Calculated results with some random noise added

approximate hybrid DFT (HSE06) run on BeO (P63mc), Hf migration by the interstitial mechanism, wurtzite, charge +4 finished: migration barrier (within the (0 0 1) plane) = 2 eV
approximate hybrid DFT (HSE06) run on wurtzite GaN (P63mc), P on N's site next to S on N's site finished: binding energy (positive if they attract) (Fermi level at the conduction band's bottom) = -0.28 eV
approximate hybrid DFT (HSE06) run on α-alumina, complex formed by a C-on-O substitution and a Ti-on-Al substitution (remark: C_O–Ti_Al(-3) has rearranged away from the named sites) finished: binding energy (positive if they attract) (C_O(-2) + Ti_Al(-1) → C_O–Ti_Al(-3)) = -0.76 eV
approximate hybrid DFT (HSE06) run on monoclinic hafnium oxide (#14), complex formed by an In-on-Hf substitution and a N-on-O substitution finished: transition level above valence band (+1/-2) = 1.66 eV
approximate hybrid DFT (HSE06) run on zircon-type hafnium silicate, complex formed by an Y-on-Hf substitution and an Y-on-Hf substitution finished: binding energy (positive if they attract) (between neutral defects) = 0.49 eV
approximate hybrid DFT (HSE06) run on baddeleyite (zirconia), complex formed by a Sc-on-Zr substitution and a Ti-on-Zr substitution finished: binding energy (positive if they attract) (Fermi level at mid-gap) = 0.53 eV
approximate hybrid DFT (HSE06) run on HZO (#7), complex formed by a Ga-on-Hf substitution and a Ti-on-Hf substitution, an ordered alloy finished: transition level above valence band (-1/-2) = 4.32 eV
approximate hybrid DFT (HSE06) run on magnesium oxide, complex formed by a Ti-on-Mg substitution and a Mg vacancy finished: binding energy (positive if they attract) (Ti_Mg(+2) + v_Mg(-2) → Ti_Mg–v_Mg(0)) = 1.56 eV
approximate DFT (r2SCAN) run on GeO2 (P42/mnm), F migration by the vacancy mechanism, rutile, on O's site, paired with a vacancy of O, charge +3 (remark: The guest and the vacancy have formal charges of one sign, so they may repel, and be kept together only by the definition) finished: migration barrier (along [0 0 1]) = 1.89 eV
approximate hybrid DFT (HSE06) run on 4H-silicon carbide (#186), complex formed by a N-on-C substitution and a Si vacancy (remark: N_C–v_Si can rearrange into a lower defect) finished: transition level below conduction band (0/-1) = 1.83 eV
approximate hybrid DFT (HSE06) run on silicon, complex formed by a substitutional Au atom and a substitutional Sn atom finished: binding energy (positive if they attract) (Au_Si(-1) + Sn_Si(0) → Au_Si–Sn_Si(-1)) = -0.15 eV
approximate hybrid DFT (HSE06) run on β-gallium oxide (#12), complex formed by a Ge-on-Ga substitution and the H interstitial finished: binding energy (positive if they attract) (Ge_Ga(+1) + H_i(+1) → Ge_Ga–H_i(+2)) = -0.51 eV
approximate hybrid DFT (HSE06) run on wurtzite AlN (P63mc), C on N's site next to interstitial H finished: binding energy (positive if they attract) (C_N(0) + H_i(+1) → C_N–H_i(+1)) = 0.69 eV
approximate hybrid DFT (HSE06) run on zinc-blende InP (F-43m), Cd on In's site next to a vacancy of In (remark: Cd_In–v_In can rearrange into a lower defect; at or just beyond a band edge in HSE06) finished: transition level below conduction band (-3/-4) = -0.23 eV
approximate hybrid DFT (HSE06) run on zinc oxide, complex formed by a Si-on-Zn substitution and a Si-on-Zn substitution (remark: Si_Zn–Si_Zn(+4) may not be converged) finished: binding energy (positive if they attract) (Fermi level at the conduction band's bottom) = -2.43 eV
approximate hybrid DFT (HSE06) run on 2H-tungsten diselenide, complex formed by an O-on-Se substitution and a Ta-on-W substitution finished: binding energy (positive if they attract) (between neutral defects) = -0.03 eV
approximate hybrid DFT (HSE06) run on cubic yttrium oxide, complex formed by a Hf-on-Y substitution and a N-on-O substitution (remark: at or just beyond a band edge in HSE06) finished: transition level above valence band (-1/-2) = 5.82 eV
approximate hybrid DFT (HSE06) run on aluminum arsenide, complex formed by a Te-on-As substitution and an Al vacancy (remark: v_Al can rearrange into a lower defect) finished: binding energy (positive if they attract) (Te_As(+1) + v_Al(0) → Te_As–v_Al(+1)) = 1.03 eV
approximate hybrid DFT (HSE06) run on α-quartz silica (#154), complex formed by a Sn-on-Si substitution and an O vacancy (remark: Sn_Si–v_O(+2) may not be converged) finished: binding energy (positive if they attract) (Sn_Si(0) + v_O(+2) → Sn_Si–v_O(+2)) = 0.59 eV